Approximate values from a learned model for known or invented materials (not simulated directly):

Task: estimate the ML-DFT-r2SCAN result for divanadium nitride in P21/c.
Answer: rms electron group velocity at EF 2.78 ×10⁵ m/s

Task: estimate the ML-r2SCAN+rVV10 result for HfMo6S8 in P1.
Answer: energetic preference for ferromagnetism over the lowest-lying alternative ordering -2 meV per magnetic atom

Task: estimate the ML-DFT-r2SCAN result for Co16ReSi15S12O36 in C2/c.
Answer: energetic preference for ferromagnetism over the lowest-lying alternative ordering -26 meV per magnetic atom

Q: What does ML-r2SCAN+rVV10 and r2SCAN give for KPrSe2 in R-3m?
A: The stabilisation energy of the hole polaron is 57 meV.

Task: estimate the ML-DFT-r2SCAN result for Sc2VN3 in C2/m.
Answer: tensile modulus 419 GPa

Q: What does ML-DFT-r2SCAN give for TmMnIn8Pd4Pt4 in I-4m2?
A: The interband part of Im ε(ω) at a photon energy of 1.25 eV is 26.2.

Task: estimate the ML-r2SCAN+rVV10 result for Cr2SbTe2AsS6 in C2/m.
Answer: band-gap shift per unit pressure -92 meV/GPa

Task: estimate the ML-r2SCAN shifted to the HSE06 gap result for Fr2SrCuF6 in Fm-3m.
Answer: Abbe value 90

Task: estimate the ML-DFT-r2SCAN result for CaPb3Te4 in Pm-3m.
Answer: mass per unit volume 7.01 g/cc

Task: estimate the ML-DFT-r2SCAN result for LiNb12Cu3Rh2 in P21/c.
Answer: lowest free-carrier plasma energy 2.29 eV

Q: What does ML-DFT-PBEsol give for Ca2Ge2O5N in P4/mmm?
A: The tensile modulus is 207 GPa.

Q: What does ML-DFT-r2SCAN give for Eu6C3N6ClF2 in P-1?
A: The F_vib including zero-point energy at 100 K is 64.3 meV atom⁻¹.

Task: estimate the ML-r2SCAN+rVV10 with HSE06 band edges result for H at an interstitial site (H_{i}) in ordered AgAlTe1.5Se0.5 in C2 (in the growth that favours it most) (remark: further charges may be stable).
Answer: ΔEf(q = +1) with the Fermi energy at the VBM 1.00 eV

Task: estimate the ML-DFT-r2SCAN result for BaSc7Al5 in Imm2.
Answer: N(EF) 0.77 per eV per atom

Q: What does ML-r2SCAN+rVV10 give for Ca2MgPAs in Cmc21?
A: The phonon cut-off frequency ν_max is 380 cm-1.

Q: What does ML-DFT-r2SCAN give for Sc4CoCu3 in Pmmm?
A: The magnetic moment per atom is 0.001 Bohr magnetons per atom.

Q: What does ML-r2SCAN+rVV10 shifted to the HSE06 gap give for Gd6FeCl10 in P212121?
A: The refractive index at 589 nm for light polarized along c is 2.40.

Task: estimate the ML-DFT-r2SCAN result for CaMoON2 in P1.
Answer: maximum e31,f 4.5 C m⁻²

Task: estimate the ML-r2SCAN+SOC result for Tl2InAg15Bi4Se16 in P2.
Answer: valence-band linear Rashba/Dresselhaus spin-splitting coefficient 0.2360 eV Å

Task: estimate the ML-DFT-r2SCAN result for CrNi2Pd6 in C2/m.
Answer: single-crystal elastic constant C66 89.3 GPa

Task: estimate the ML-DFT-r2SCAN result for Pd3InNi6 in P21/m.
Answer: ρλ figure of merit along the worst transport axis 13.6 ×10⁻¹⁶ Ω m²

Task: estimate the ML-DFT-r2SCAN result for Sr4Cu3Mg in Pmm2.
Answer: reflectivity at 633 nm 68.9 %

Q: What does ML-DFT-r2SCAN give for Ca5Rh2Al4 in Pbam?
A: The reflectivity at 650 nm is 54.9 %.

Task: estimate the ML-DFT-r2SCAN result for Ga4Ag6B5ClO16 in Cmc21.
Answer: sub-bandgap reflectance 0.097